NiBi48PdPt7Rh7 in #6 | ML-r2SCAN+rVV10 | free-carrier plasma frequency 2.54 eV
Sm3Rh2Ge3 in P-3m1 | ML-r2SCAN | free-carrier plasma frequency 2.93 eV
Mg4SrAg2 in P21/m | ML-r2SCAN | free-carrier plasma frequency 4.90 eV
TiIr4Zn3 in P31m | ML-r2SCAN | free-carrier plasma frequency 5.14 eV
LaPtRhIn2 in #129 | ML-r2SCAN | free-carrier plasma frequency 3.86 eV
Y4ScZn4Ag5Au in #99 | ML-r2SCAN | free-carrier plasma frequency 4.07 eV
BaNiBiAs in #129 | ML-r2SCAN+rVV10 | free-carrier plasma frequency 4.92 eV
Hf2AgB2IrPd3 in #129 | ML-r2SCAN | free-carrier plasma frequency 3.62 eV
Y3Co2Ga4 in #12 | ML-r2SCAN | free-carrier plasma frequency 2.07 eV
CuMnRuZn in #216 | ML-r2SCAN | free-carrier plasma frequency 3.68 eV
Sc6NaAs2Te3 in #12 | ML-r2SCAN | free-carrier plasma frequency 2.18 eV
Y2SeCl2 in #166 | ML-r2SCAN | free-carrier plasma frequency 3.28 eV